Machine-learning estimates, not calculations

Compound	Case	Theory	Complex binding energy with E_F at the conduction band's bottom [eV]
m-HfO2	complex of one W atom in place of a host Hf atom and C occupying one Hf site at nearest-neighbour separation	ML-estimated HSE06	-0.13